IrMo on amorphous ZrO2 by ML-r2SCAN (remark: a learned potential made the glass; this method failed a lab check) => metal gate effective work function 4.33 eV
Ti₃Ta on a-ZrO₂, with 7 O/nm² at the interface by ML-r2SCAN (remark: a learned potential made the glass; this method failed a lab check) => metal gate effective work function 3.71 eV
RhSb on a-Al₂O₃ by ML-r2SCAN (remark: a learned potential made the glass; this method failed a lab check) => metal gate effective work function 4.79 eV
Nb3Tl on amorphous HfO2 by ML-r2SCAN (remark: a learned potential made the glass; this method failed a lab check) => metal gate effective work function 3.88 eV
Ta₃Ca on a-HfO₂ by ML-r2SCAN (remark: a learned potential made the glass; this method failed a lab check) => metal gate effective work function 3.27 eV
crystalline Nb₃YN₄ on a-ZrO₂ by ML-r2SCAN (remark: a learned potential made the glass; this method failed a lab check) => metal gate effective work function 3.56 eV
PdSi on a-SiO₂ by ML-r2SCAN (remark: a learned potential made the glass; this method failed a lab check) => metal gate effective work function 4.37 eV
crystalline Zr3Sr on amorphous ZrO2 by ML-r2SCAN (remark: a learned potential made the glass; this method failed a lab check) => metal gate effective work function 3.49 eV